These calculated values have been blurred a little, so none is exact

sapphire (Al2O3), C at an O site paired with Mg substituting for Al; approximate HSE06; energy lowering upon pairing, C_O(+1) + Mg_Al(-1) → C_O–Mg_Al(0) 0.43 eV